Approximate values from a learned model for materials that may not exist (not calculations).

ML-r2SCAN+rVV10 gives monolayer WSSe (Se side down) on Sn(100) a work of separation without relaxation of 0.39 J/m2.